Machine-learning estimates, not calculations

- I-42m Cu2CdSnS4(103) on I-42m Ag2ZnSnS4(103): estimated r2SCAN+rVV10 interfacial work of separation 1 J m⁻²
- P6/mmm YSi2(10-10) on F-43m GaAs(100): estimated r2SCAN+rVV10 (remark: this method failed a lab check: work of separation) interfacial work of separation 2.1 J m⁻²
- orthorhombic Sr₂Ta₂O₇(010) with a cubic Co₂FeAl(110) overlayer: estimated r2SCAN+rVV10 (remark: this method failed a lab check: work of separation) interfacial work of separation 0.8 J m⁻²
- rhombohedral Bi₂Se₃(0001) with an orthorhombic PtSi(100) overlayer: estimated r2SCAN+rVV10 (remark: this method failed a lab check: work of separation) interfacial work of separation 0.5 J m⁻²
- monoclinic MgGeO₃(110) with a hexagonal LiPd(101̄1) overlayer: estimated r2SCAN+rVV10 (remark: this method failed a lab check: work of separation) interfacial work of separation 1.3 J m⁻²
- monoclinic TaON(100) with a tetragonal Ag₂BaGeS₄(110) overlayer: estimated r2SCAN+rVV10 interfacial work of separation 0.7 J m⁻²
- rhombohedral CuAlO₂(011̄2) with a tetragonal InGaAs₂(100) [zincblende (110)] overlayer: estimated r2SCAN+rVV10 interfacial work of separation 0.8 J m⁻²
- P4132 Ta3Al2C(110) on F-43m CdS(110): estimated r2SCAN+rVV10 (remark: this method failed a lab check: work of separation) interfacial work of separation 2 J m⁻²
- cubic LiI(100) with a hexagonal YSi₂(101̄0) overlayer: estimated r2SCAN+rVV10 (remark: this method failed a lab check: work of separation) interfacial work of separation 0.3 J m⁻²
- P6/mmm ThNi2(10-11) on Cmcm Pd3Te2(010): estimated r2SCAN+rVV10 interfacial work of separation 2.7 J m⁻²
- cubic Pt(100) with a cubic Rh(100) overlayer: estimated r2SCAN+rVV10 interfacial work of separation 5.6 J m⁻²
- tetragonal Hf₂Si(101) with a tetragonal TaAs(001) overlayer: estimated r2SCAN+rVV10 interfacial work of separation 4.8 J m⁻²
- hexagonal Ho(0001) with a cubic SrHg(111) overlayer: estimated r2SCAN+rVV10 interfacial work of separation 2 J m⁻²
- P63/mmc Dy(0001) on Fd-3m ZrMo2(111): estimated r2SCAN+rVV10 interfacial work of separation 3.8 J m⁻²
- cubic LaSe(100) with a hexagonal Ru(0001) overlayer: estimated r2SCAN+rVV10 interfacial work of separation 2.3 J m⁻²
- tetragonal AgGaS₂(101) with a TaN(112̄0) [P6̄2m] overlayer: estimated r2SCAN+rVV10 (remark: this method failed a lab check: work of separation) interfacial work of separation 0.7 J m⁻²
- cubic KCl(100) with a rhombohedral KErTe₂(101̄1) overlayer: estimated r2SCAN+rVV10 interfacial work of separation 0.2 J m⁻²
- Fm-3m Ag(111) on P-3m1 Ba3MgNb2O9(0001): estimated r2SCAN+rVV10 (remark: this method failed a lab check: work of separation) interfacial work of separation 0.9 J m⁻²
- cubic PdAs₂(100) with a monoclinic Pd₇Se₂(001) overlayer: estimated r2SCAN+rVV10 interfacial work of separation 2 J m⁻²
- cubic LaB₆(111) with a rhombohedral Ti₈C₅(0001) overlayer: estimated r2SCAN+rVV10 interfacial work of separation 4 J m⁻²
- cubic CoSi₂(110) with a cubic Co₂MnSn(110) overlayer: estimated r2SCAN+rVV10 interfacial work of separation 3.9 J m⁻²
- tetragonal RuO₂(110) with a cubic BaNbO₃(110) overlayer: estimated r2SCAN+rVV10 interfacial work of separation 2.3 J m⁻²
- rhombohedral LaAlO₃(011̄2) with a tetragonal Cu₂WS₄(001) overlayer: estimated r2SCAN+rVV10 interfacial work of separation 0.4 J m⁻²
- Fm-3m TiN(100) on Pm-3m Ni3Si(111): estimated r2SCAN+rVV10 interfacial work of separation 2.2 J m⁻²
- hexagonal YSF(101̄0) with a cubic ScSb(100) overlayer: estimated r2SCAN+rVV10 (remark: this method failed a lab check: work of separation) interfacial work of separation 0.4 J m⁻²
- I-42d CuInTe2(110) on C2/c SrAl4O7(001): estimated r2SCAN+rVV10 interfacial work of separation 1.1 J m⁻²
- Fe(110) deposited on MgB-terminated MgB₂(101̄4): estimated r2SCAN+rVV10 (remark: this method has passed no lab check, and failed one on pairs that react) interfacial work of separation 3.4 J m⁻²
- cubic Li₂S(110) with a rhombohedral MoS₂(0001) overlayer: estimated r2SCAN+rVV10 interfacial work of separation 0.3 J m⁻²
- orthorhombic LaRh(010) with a tetragonal Mo₃B₂(100) overlayer: estimated r2SCAN+rVV10 interfacial work of separation 2.7 J m⁻²
- hexagonal MnSb(101̄0) with a cubic Li(111) overlayer: estimated r2SCAN+rVV10 interfacial work of separation 2 J m⁻²